To the reader: each result here is what a machine-learned model estimates the named functional would give, not a calculation or measurement. Some random noise has been added.

If ML-predicted r2SCAN is used for one O atom in an interstitial position at the interface of SiGe(001) with an overlayer of amorphous Ti0.6Zn0.4O1.6 (remark: an idealized interface; a learned potential made the glass), the resulting segregation energy (best interface site versus semiconductor bulk, negative values favour pile-up) is -0.1 eV.
The ML-predicted HSE06 data give the interstitial-to-cluster binding energy for an interstitial Ag atom held at a vacancy with four As on neighbouring lattice sites in silicon (remark: all defects neutral) as 3.2 eV.
This section concerns the Pb(001)/Ti-ended Ti2AlC(0001) (211 MAX structure) interface with 1.2e15 B atoms per square centimetre (remark: not checked against measurements), whose relaxed film-substrate work of separation in ML-predicted r2SCAN is 1.5 J/m2.
With exchange and correlation described by ML-predicted r2SCAN, the best-site segregation energy for an interstitial Sc atom at the buried interface of LaSi (FeB type)-covered Ge(110) (remark: an idealized interface) is -2.6 eV.
Our ML-predicted HSE06 estimate of the pair binding energy (neutral charge states, negative if unbound) for a defect pair in WSe2 (P63/mmc) with a single Sb atom replacing Se next to substitutional Al on the W site is 0.5 eV.
The entry for a single Cu interstitial and the H_i defect side by side in zinc-blende AlAs records the ML-predicted HSE06 pair stabilization energy (energy saved by combining two neutral defects into a neutral complex) as about 0.8 eV.
We consider an interface between V3Ir and Ge(001) containing one Na atom in an interstitial position (remark: an idealized interface), for which the ML-predicted r2SCAN segregation energy (energy change on moving the dopant from inside the semiconductor to its most stable interface site) is -1.8 eV.
ML-predicted HSE06 trap binding energy (last interstitial only, all species neutral, positive if trapped) for the Ru interstitial added to a vacancy whose nearest neighbours include four Ga in germanium: 2.9 eV.
In ML-predicted HSE06, the pair binding energy (neutral charge states, negative if unbound) associated with a single C interstitial as a nearest neighbour of Na at a site normally held by Zn in zinc-blende ZnTe is 0.8 eV.
Going by ML-predicted HSE06, the incremental interstitial binding energy for Si (Fd-3m) containing an interstitial Fe atom attached to a complex of one vacancy and one Sn on adjoining lattice sites (remark: all defects neutral) should be 2.5 eV.
Property: film-substrate work of separation (including relaxation, with the impurity remaining on the surface where it is more stable); system: the Pd(111)/La2O3(0001) (A-type sesquioxide structure) stack with Al impurities at 1.9e14 cm⁻² between the layers (remark: this method failed a lab check: a work of adhesion's change between two substrates); ML-predicted r2SCAN+rVV10 value: 1.63 J/m2.
The relaxed work of separation (cost per unit area of detaching the film, with the impurity on the more favourable face) for an overlayer of Nb(110) on tetragonal zirconia-type ZrO2(101) with a sheet density of 5.9e14 N atoms per cm² at the buried interface (remark: this method failed a lab check: a work of adhesion's change between two substrates), according to ML-predicted r2SCAN+rVV10, is 1.92 J/m2.
